{"compound": "InS2I2", "space_group": "#12", "system": "(111)-oriented surface", "method": "ML-r2SCAN+rVV10", "surface energy per unit area [J m⁻²]": 0.2}
{"compound": "Ba4PdO6", "space_group": "R-3c", "method": "ML-DFT-r2SCAN", "ε_∞ (r2SCAN)": 5.0}